A fitted model's guesses for possibly hypothetical materials (not calculations).

the alumina–Ba3Be interface was studied in ML-r2SCAN (remark: a learned potential made the glass; this method failed a lab check), where its Φ_m,eff equals 3.25 eV.

the alumina–Cd3Pd interface was studied in ML-r2SCAN (remark: a learned potential made the glass; this method failed a lab check), where its Φ_m,eff equals 3.94 eV.

the alumina–crystalline WZr interface was studied in ML-r2SCAN (remark: a learned potential made the glass; this method failed a lab check), where its Φ_m,eff equals 3.77 eV.

Ni3In on amorphous HfO2 was studied in ML-r2SCAN (remark: a learned potential made the glass; this method failed a lab check), where its Φ_m,eff equals 4.07 eV.

the alumina–Y3Tl interface was studied in ML-r2SCAN (remark: a learned potential made the glass; this method failed a lab check), where its Φ_m,eff equals 3.40 eV.

Within ML-r2SCAN, the hafnium silicate–crystalline Hf3ZrN4 interface (remark: a learned potential made the glass; this method failed a lab check) is found to have a Φ_m,eff of 4.77 eV.

Within ML-r2SCAN, Ta3Cu on amorphous Al2O3 (remark: a learned potential made the glass; this method failed a lab check) is found to have a Φ_m,eff of 3.92 eV.

the zirconia–Pt3Bi interface was studied in ML-r2SCAN (remark: a learned potential made the glass; this method failed a lab check), where its Φ_m,eff equals 4.58 eV.

Within ML-r2SCAN, the hafnium oxide–W3Ca interface (remark: a learned potential made the glass; this method failed a lab check) is found to have a Φ_m,eff of 3.27 eV.

Within ML-r2SCAN, AgMo on amorphous HfSiO4 (remark: a learned potential made the glass; this method failed a lab check) is found to have a Φ_m,eff of 4.05 eV.

the silica–W3Ta interface was studied in ML-r2SCAN (remark: a learned potential made the glass; this method failed a lab check), where its Φ_m,eff equals 4.11 eV.

the hafnium oxide–CrPd interface was studied in ML-r2SCAN (remark: a learned potential made the glass; this method failed a lab check), where its Φ_m,eff equals 4.29 eV.